Estimates for ideal, clean interfaces

We ran estimated r2SCAN+rVV10 on a film of Pm-3m PrMg(100) on P6/mmm LaZn5(10-10) and found that its work of separation (WoS) is 2.34 J m⁻².

When Fd-3m MgCu2(111) on I4/mmm Ba2ZrO4(001) is calculated with estimated r2SCAN+rVV10 (remark: this method failed a lab check: work of separation), the work of separation (WoS) is 1.43 J m⁻².

We ran estimated r2SCAN+rVV10 on a film of Pnnm Zr2Se(010) on R-3m SnSb2Te4(0001) (remark: this method failed a lab check: work of separation) and found that its work of separation (WoS) is 1.83 J m⁻².

We ran estimated r2SCAN+rVV10 on Pm-3m TmTl(110) on I-42d CuBS2(101) (remark: this method failed a lab check: work of separation) and found that its work of separation (WoS) is 1.97 J m⁻².